Task: estimate the ML-DFT (r2SCAN) result for K8Rb8Cl7O4F (P3m1).
Answer: strongest infrared line 254 cm-1

Q: What does ML-DFT (r2SCAN) give for Sb2O5 (Cm)?
A: The strongest infrared line is 594 cm-1.

Task: estimate the ML-r2SCAN+U and HSE06 result for CsVF3 (Pm-3m).
Answer: strongest infrared line 371 cm-1

Task: estimate the ML-DFT (r2SCAN) result for Li2Zr4O9 (C2/m).
Answer: strongest infrared line 362 cm-1

Task: estimate the ML-r2SCAN+rVV10 and r2SCAN result for CsNbOCl4 (P1).
Answer: strongest infrared line 792 cm-1

Q: What does ML-r2SCAN+rVV10 and r2SCAN give for Ba2Ca2P2O (I4/mmm)?
A: The strongest infrared line is 266 cm-1.

Q: What does ML-r2SCAN+rVV10 and r2SCAN give for HfMo2O8 (P-3m1)?
A: The strongest infrared line is 749 cm-1.

Task: estimate the ML-DFT (r2SCAN) result for Mg3PbO2(BO3)2 (C2/m).
Answer: strongest infrared line 1289 cm-1